Rough figures, taken from calculations and perturbed at random

approximate DFT-HSE06 run on HfO2 (Pca21), La on Hf's site next to Ta on Hf's site (remark: some electrons of La_Hf–Ta_Hf(-4) may be the host's own; La_Hf–Ta_Hf(-4) may not be converged; some electrons of Ta_Hf(-3) may be the host's own) finished: binding energy (positive if they attract) (La_Hf(-1) + Ta_Hf(-3) → La_Hf–Ta_Hf(-4)) = -0.34 eV